| crystal | space group | case | method | defect formation enthalpy ΔH_f [eV] |
|---|---|---|---|---|
| trigonal H6NaRb2Rh | No. 164 | neutral missing rhodium atom, Rh-rich | ML-r2SCAN | 3.07 |
| W2SeO3 | P3m1 | neutral O vacancy, O-rich | ML-HSE06+D3 | 4.68 |
| tetragonal AsNbPd7 | No. 139 | neutral missing palladium atom, Pd-rich | ML-r2SCAN | 1.03 |
| orthorhombic C7H7IO | No. 29 | neutral missing hydrogen atom, H-rich | ML-r2SCAN+rVV10 | 1.69 |
| monoclinic Ga3I8NaRb2 | No. 15 | neutral missing iodine atom, I-rich | ML-r2SCAN+rVV10 | 2.15 |
| monoclinic CdMg2Se3 | No. 9 | neutral missing selenium atom, Se-rich | ML-r2SCAN+rVV10 | 3.53 |
| orthorhombic Ca12GeSi9Zr2 | No. 33 | neutral missing zirconium atom, Zr-rich | ML-r2SCAN | 2.59 |
| monoclinic Cu3Pd2Pt3 | No. 12 | neutral missing copper atom, Cu-rich | ML-r2SCAN | 1.21 |
| Sm3W | Fm-3m | neutral W vacancy, W-rich | ML-r2SCAN | 0.32 |
| TiPtHf | Pnma | neutral Hf vacancy, Hf-rich | ML-r2SCAN | 3.30 |
| Y3IrSb5 | P-62m | neutral Y vacancy, Y-rich | ML-r2SCAN | 3.65 |
| trigonal CdMgS2 | No. 156 | neutral missing magnesium atom, Mg-rich | ML-r2SCAN | 6.30 |
| tetragonal BaPtSn2Zn | No. 129 | neutral missing barium atom, Ba-rich | ML-r2SCAN | 3.84 |
| Y2NiPt3Ge4 | P-4m2 | neutral Ni vacancy, Ni-rich | ML-r2SCAN | 0.60 |
| monoclinic Cs2InO12Pu3 | No. 12 | neutral missing cesium atom, Cs-rich | ML-r2SCAN | 4.98 |
| trigonal Cd3Cl5 | No. 156 | neutral missing cadmium atom, Cd-rich | ML-r2SCAN+rVV10 | 0.56 |
| monoclinic LaO6Ta2 | No. 14 | neutral missing oxygen atom, O-rich | ML-r2SCAN | 6.23 |
| monoclinic Ag3As2 | No. 10 | neutral missing arsenic atom, As-rich | ML-r2SCAN | 0.72 |
| YSi2 | P6/mmm | neutral Si vacancy, Si-rich | ML-r2SCAN | -0.48 |
| hexagonal CuP3Sr2Zn2 | No. 194 | neutral missing strontium atom, Sr-rich | ML-r2SCAN | 3.03 |
| tetragonal HfIr3MoSn3 | No. 139 | neutral missing molybdenum atom, Mo-rich | ML-r2SCAN | 0.65 |
| monoclinic NbNi3O6 | No. 13 | neutral missing oxygen atom, O-rich | ML-r2SCAN+U+rVV10 | 2.30 |
| tetragonal AsN3Th3 | No. 136 | neutral missing nitrogen atom, N-rich | ML-r2SCAN | 3.74 |
| tetragonal BaPtSi3 | No. 107 | neutral missing barium atom, Ba-rich | ML-r2SCAN | 3.72 |
| Nb4MoN3 | I4mm | neutral N vacancy, N-rich | ML-r2SCAN | 2.45 |
| Li2VF4 | Imma | neutral Li vacancy, Li-rich | ML-r2SCAN+U | 2.48 |
| hexagonal BMg2Pd6 | No. 186 | neutral missing magnesium atom, Mg-rich | ML-r2SCAN | 3.09 |
| LiBSSe | I212121 | neutral Li vacancy, Li-rich | ML-r2SCAN+rVV10 | 2.92 |
| cubic As3Ti4 | No. 220 | neutral missing arsenic atom, As-rich | ML-r2SCAN | 3.46 |
| tetragonal Ca4MgPd3 | No. 140 | neutral missing palladium atom, Pd-rich | ML-r2SCAN | 1.67 |
| Ti3AlN | Pm-3m | neutral Al vacancy, Al-rich | ML-r2SCAN | 2.94 |
| rhombohedral Mg3O8 | No. 148 | neutral missing oxygen atom, O-rich | ML-r2SCAN | 0.48 |